| Crystal | Method | Valence band lineup (ZnGeP2 measured from GaAs) [eV] |
|---|---|---|
| I-42d ZnGeP2(110) on F-43m GaAs(110) | ML-r2SCAN+rVV10 with HSE06 band edges | -0.32 |